Throughout this document, values are a machine-learned model's estimates of what the named functional would produce, not calculations or measurements. Some random noise has been added.

If estimated HSE06 is used for a cluster of one Mg and one Zn substituted next to a vacancy in Ge (remark: all defects neutral), the resulting total binding energy is 2.8 eV.
For the defect-defect binding energy for the nearest-neighbour configuration of S occupying one O site and a single Pt interstitial in α-quartz SiO2 (remark: all defects neutral), the estimated HSE06 value is 0.86 eV.
This section concerns a single Ru atom replacing Hf and an extra Cl atom between lattice sites in adjacent positions in the hafnon, HfSiO4 lattice, whose pair binding energy (neutral charge states, negative if unbound) in estimated HSE06 is 2.8 eV.
Here the dopant segregation energy (positive if the dopant prefers the semiconductor interior to every interface site) for the P-on-Si substitution at the boundary between SiGe(110) and a film of IrGe (MnP type) (remark: an idealized interface) is given by estimated r2SCAN as -1.42 eV.
The estimated r2SCAN prediction for the dopant segregation energy (best interface site relative to the semiconductor interior, negative if the interface is preferred) of one Au atom in an interstitial position at an interface site in the K/SiGe(110) stack (remark: an idealized interface) is -2.7 eV.
Here the minimum segregation energy (interface minus semiconductor interior, at the most favourable site) for Ta2Ni on Si(001) with a substitutional B atom at the interface (remark: an idealized interface) is given by estimated r2SCAN as about -0.9 eV.
When an interstitial W atom at the junction of V4As3 (relaxed from COD 1527137) and Si(111) (remark: an idealized interface) is treated with estimated r2SCAN, the minimum segregation energy (interface minus semiconductor interior, at the most favourable site) is -1.71 eV.
Q: What is the estimated HSE06 binding energy for the 1NN complex of the Cr-on-Ga substitution with interstitial Ti in zinc-blende GaAs (remark: all defects neutral)? A: 1.94 eV.
For the nearest-neighbour pair of interstitial vanadium and an interstitial Nb atom in zinc-blende ZnS (remark: all defects neutral), estimated HSE06 gives the defect-defect binding energy as 2.6 eV.
Estimated r2SCAN energy of segregation (dopant at the optimal interface site minus dopant in the semiconductor) for a substitutional Te atom at the interface of Si(111) with an overlayer of Ru (hcp) (remark: an idealized interface): -1.6 eV.
